crystal, theory, remark, change in threshold voltage [V]
a-SiO₂/a-HfO₂ heterostructure with a ternary oxide interlayer of 50 cation% Ca and 50 cation% Dy, ML-DFT-r2SCAN, a learned potential made the glass; this method failed a lab check; the HfO2 is largely crystalline, -0.663
amorphous SiO2/HfO2 with an oxide layer of 50% Be and 50% Nb, ML-DFT-r2SCAN, a learned potential made the glass; this method failed a lab check; the HfO2 is largely crystalline, -0.029